Output of a DFT surrogate for known or invented materials

[ML-HSE06] ordered Cd₀.₂₅Mg₀.₇₅S (P4̄3m), Mg self-interstitial (remark: further charges may be stable): trap level E_t − E_v (+/0) = 3.5 eV
[ML-DD-RSH-CAM] C₂H₅FeN₂O₂S (P2₁/c), S-on-C antisite defect (remark: further charges may be stable): trap level E_t − E_v (+/0) = 1.4 eV
[ML-DD-RSH-CAM] gallium orthotantalate (P2/c), interstitial H atom (remark: further charges may be stable): trap level E_t − E_v (+/0) = 5.6 eV
[ML-HSE06] TiCd₂O₄ (Cmmm), F dopant on an O site (remark: further charges may be stable): trap level E_t − E_v (+/0) = 2.8 eV
[ML-r2SCAN+rVV10 with HSE06 band edges] elemental selenium (P3₁21), substitutional Br dopant (remark: further charges may be stable): trap level E_t − E_v (+/0) = 0.6 eV
[ML-r2SCAN with HSE06 band edges] ordered In₀.₂₅Sc₀.₇₅N (P4̄3m), missing Sc atom (remark: further charges may be stable): trap level E_t − E_v (+/0) = 1.4 eV
[ML-HSE06] ZrZnBi₂O₆ (R3), Ta dopant on a Zr site (remark: further charges may be stable): trap level E_t − E_v (+/0) = 3.5 eV
[ML-r2SCAN+rVV10 with HSE06 band edges] DyKS₂ (R3̄m), Cl dopant on a S site (remark: further charges may be stable; 4f levels left out): trap level E_t − E_v (+/0) = 3.2 eV
[ML-HSE06] YPO4 (I41/amd), Co on Y's site (remark: further charges may be stable): trap level E_t − E_v (+/0) = 0.1 eV
[ML-HSE06] BaAl2O(BO3)2 (R32), F on O's site (remark: further charges may be stable): trap level E_t − E_v (+/0) = 5.0 eV
[ML-r2SCAN with HSE06 band edges] lithium chlorosulfate (C2/m), Zr dopant on an O site (remark: further charges may be stable): trap level E_t − E_v (+/0) = 3.1 eV
[ML-r2SCAN with HSE06 band edges] InAl2P3 (Cc), interstitial P (remark: further charges may be stable): trap level E_t − E_v (+/0) = 1.1 eV